Estimates, from a fitted model

For each compound: ML-estimated band gap [electronvolts]; ML-estimated thermal conductivity κ [W/(cm K)]; ML-estimated θ_D [K]; ML-estimated polycrystalline bulk modulus [GPa]
Ge<sub>2.9</sub>Sr<sub>0.1</sub>Te<sub>4</sub>, 0.74 0.0082 172 27.5
KYW<sub>2</sub>O<sub>6</sub>, 0.87 0.0494 429 170
PbGa<sub>6</sub>Si<sub>10</sub>, 0.70 0.164 350 75
CdTlCsS<sub>3</sub>, 2.29 0.0059 153 23.1
Cs2CdCuCl6, 2.42 0.0076 179 25.5
orthorhombic Dy<sub>2</sub>Se<sub>2.1</sub>Te<sub>0.9</sub> [Fddd], 1.65 0.0174 205 49.1
La<sub>5.7</sub>Y<sub>0.3</sub>MgGe<sub>2</sub>S<sub>14</sub>, 2.65 0.0107 294 62
Mg<sub>2</sub>GeS<sub>4</sub>, 3.15 0.0212 375 56
AlVC<sub>2</sub>O<sub>8</sub>, 3.43 0.0404 440 36.3
Al<sub>0.64</sub>In<sub>0.13</sub>Ga<sub>0.2208</sub>B<sub>0.0092</sub>N, 4.17 0.108 710 188
orthorhombic BiPrO<sub>3</sub> [Pnma], 2.63 0.0122 290 95
GdNO<sub>4</sub>, 4.75 0.0329 350 82
monoclinic Co<sub>0.98</sub>Cu<sub>0.02</sub>As<sub>2</sub> [P2<sub>1</sub>/c], 0.45 0.100 460 142
Y<sub>0.75</sub>Gd<sub>0.25</sub>ScO<sub>3</sub>, 5.86 0.0261 577 179
LiCl0.85F0.15, 9.09 0.0259 435 37.6
GaNbPb<sub>2</sub>O<sub>6</sub>, 3.20 0.0156 328 122
MgCd2ZnO4, 2.91 0.064 368 127
PtSe<sub>1.1</sub>S<sub>0.9</sub>, 0.85 0.134 223 50.0
Ag<sub>2</sub>HgBr<sub>4</sub>, 2.62 0.00318 92.3 18.0
Dy0.94Nd0.06In3S6, 1.19 0.0108 270 72
BaGeSe<sub>3</sub>, 1.96 0.0071 183 27.8
TiS<sub>1.65</sub>Se<sub>0.35</sub>, 0.51 0.0369 301 45.4
cubic NbAg<sub>3</sub>S<sub>4</sub> [P-43m], 2.46 0.0123 183 25.5
Zn0.1Hg0.9Te [R3m], 0.14 0.0094 140 44.4